# Approximate values from a learned model (not calculations)

According to ML-hybrid DFT (HSE06), ZnIn2TeSe3 in P1 has an estimated energy gap of 1.7 eV.